# A fitted model's guesses for real and hypothetical materials (not first-principles results)

Sn4NiSc [I4/mmm, #139], (111) facet by ML-r2SCAN → surface energy σ 0.7 J m-2
PbSnO3–KTaO3 heterointerface grown on SrZrO3(001) by an ML model of a dielectric-dependent hybrid+SOC (remark: this method failed a lab check) → conduction band lineup (KTaO3 measured from PbSnO3) 0.1 eV
Cu7LaO12 [Im-3, #204] by ML-r2SCAN → effective mass (holes) 1.3 m₀
Pd7Se4 (010) [P2_12_12]/InGaN2 (010) [Pmc2_1] [wurtzite (10-10)], coincidence cell 2 by ML-r2SCAN+rVV10 with HSE06 band edges (remark: this method failed a lab check) → n-type Schottky barrier height 0.4 eV
a-Al0.84La0.1Si0.06O1.53 by ML-r2SCAN (remark: a learned potential made the glass) → energy of formation -3.2 eV atom⁻¹
Nb4GaC3 [P63/mmc], (10-10) surface by ML-r2SCAN → surface energy σ 2.2 J m-2
Y [Im-3m], dilute Al solute by ML-r2SCAN → solution energy relative to the elemental solute -0.7 eV
Pt(111) on LiTaO3(11−20) (lithium niobate structure) by ML-r2SCAN+rVV10 (remark: this method failed a lab check) → work of separation 1.3 J m-2
monolayer PdSe2 on Au(111) by ML-r2SCAN+rVV10 → rigid work of separation 0.8 J m-2
Al4LaSr [R-3m, #166], single La ↔ Al site swap, charge: 0 by ML-r2SCAN → site-exchange energy for two neighboring atoms 2.3 eV
CrPdDy3S7 [P6_3, #173], at 300 K by ML-r2SCAN → isotopically pure lattice thermal conductivity 1.3 W/(m·K)
SnTl3Ba2 [Cm, #8] by ML-r2SCAN → bare plasma frequency ω_pl 2.5 eV